# Values estimated by a neural network (not first-principles results)

With ML-r2SCAN+rVV10 with HSE06 band edges, we obtain for the cubic ScAl$_3$(111)/orthorhombic PbCl$_2$(001) contact (remark: this method failed a lab check) an electron barrier of 0.89 eV.
Calculations on Cmcm BaPd(010) on P-3m1 SrMg2As2(10-11) with ML-r2SCAN+rVV10 with HSE06 band edges (remark: this method failed a lab check) yield an electron barrier of 0.47 eV.
Calculations on the rhombohedral Ti$_5$Al$_2$C$_3$(0001)/rhombohedral SrNiF$_6$(11$\bar{2}$0) contact with ML-r2SCAN+rVV10 with HSE06 band edges (remark: this method failed a lab check) yield an electron barrier of 0.60 eV.
With ML-r2SCAN+rVV10 with HSE06 band edges, we obtain for the hexagonal WC(10$\bar{1}$0)/triclinic HfZrO$_4$(001) [baddeleyite (001)] contact (remark: this method failed a lab check) an electron barrier of 1.98 eV.